Estimated by a model fitted to DFT

Compound  Theory  Remark  Work of separation W_sep [J/m2]
Ta(110) on a Li-terminated LiAlO2(101) (γ-LiAlO2 type) substrate  ML-predicted r²SCAN+rVV10  this method failed a lab check: a work of adhesion's change between two substrates  1.16
ZnAl2O4(100) covered by PdCu3(100)  ML-predicted r²SCAN+rVV10  this method failed a lab check: work of separation  1.79
I4/mmm HfH2(101) on P63/m Nb3S4(10-10)  ML-predicted r²SCAN+rVV10  -  1.45
Ag(111) on a Li3PO4(010) (lithiophosphate type) substrate  ML-predicted r²SCAN+rVV10  this method failed a lab check: a work of adhesion's change between two substrates  0.53
Li3Sb(111) covered by Nb2AlC(0001)  ML-predicted r²SCAN+rVV10  this method failed a lab check: work of separation  1.67
LiO(10-12) covered by CoSi(100)  ML-predicted r²SCAN+rVV10  this method failed a lab check: work of separation  3.19
K(100) covered by NiS(11-20)  ML-predicted r²SCAN+rVV10  -  1.68
CaTi2O4(010) covered by CuTe(001)  ML-predicted r²SCAN+rVV10  -  0.93